amorphous Fe₇₇W₁₂Ni₁₁ was studied in ML-r2SCAN meta-GGA (remark: a learned potential made the glass), where its ρ equals 9.67 g/cm^3.